Values estimated by a neural network for real and hypothetical materials.

Calculations on P at infinite dilution in zinc (Zn) (No. 139) with ML-r²SCAN yield a heat of solution from its element of 0.78 eV.
Calculations on SiAl2Ni3Se8 (No. 160) with ML-r2SCAN and PBEsol+U yield an electronic permittivity of 13.2.
With ML-r²SCAN, we obtain for CaRhZr2 (No. 25) an estimated band gap of 0.00 eV.
Calculations on the BP(100) (F-43m)/SnO(001) (P4/nmm) interface with ML-r2SCAN+rVV10 with HSE06 band edges yield a valence offset (film less substrate) of -0.35 eV.
Calculations on Be(0001) (P63/mmc) on a BaMoO4(001) (I41/a) substrate with ML-r2SCAN+rVV10 (remark: this method failed a lab check) yield a work of separation of 0.70 J/m².
With ML-HSE06 on a learned potential's paths, we obtain for Va_{Ca} migration in W2Ca2RaBa3N8 (No. 4) (ion charge: 2, path: the easiest) a migration barrier of 1.87 eV.
Calculations on NiNbB3 (No. 63) with ML-r²SCAN yield an energy of formation of -0.54 eV/atom.
With ML-PBEsol + SOC, we obtain for AlLi2B2 (No. 166) a phonon-limited resistivity at 300 K of 10.0 μΩ cm.
With ML-r²SCAN, we obtain for Au solute in Ni at 750 K a free energy of segregation to grain boundaries of -0.60 eV.
With ML-r2SCAN+rVV10, we obtain for Bi(0001) bonded to FeB-type ZrSi(210) (remark: this method failed a lab check) a work of separation of 0.88 J/m².
With ML-r2SCAN+rVV10, we obtain for a-Hf0.77W0.17Ti0.06O2.17 (remark: a learned potential made the glass) a density of 8.33 g/cm³.
Calculations on Fm-3m LaS(100) on Fm-3m NaBr(100) with ML-r2SCAN+rVV10 with HSE06 band edges (remark: this method failed a lab check) yield an electron barrier of 0.37 eV.
With ML-HSE06 + SOC, we obtain for the AlP0.0625As0.9375/Al0.3125In0.6875As heterojunction, coherently strained to (001)-oriented GaAs (remark: this method failed a lab check) a hole barrier from the first layer into the second of -0.65 eV.
With ML-r²SCAN, we obtain for a BaGe6 contact to GaSb(100) an interface energy of -0.35 J/m².
With ML-DD-RSH-CAM, we obtain for Va_{O} in Sc2S6O21 (No. 2) (remark: further charges may be stable) a transition level above valence band (+1/0) of 3.28 eV.
With ML-r2SCAN+rVV10, we obtain for Ag3CuAl4Y6La2S20 (No. 82) a mean lattice thermal conductivity with one isotope of each element at 300 K by the Boltzmann equation in r2SCAN of 0.70 W/(m K).